Machine-learning estimates, not calculations

Pmc2_1 ScAlN2 (100) [wurtzite (11-20)]/R-3 CaPdF6 (01-12) junction by surrogate r²SCAN+rVV10 -> separation work 2.78 J m⁻²
P4/nmm BaHfN2 (001)/Ima2 Sr2In2O5 (100) junction by surrogate r²SCAN+rVV10 -> separation work 2.05 J m⁻²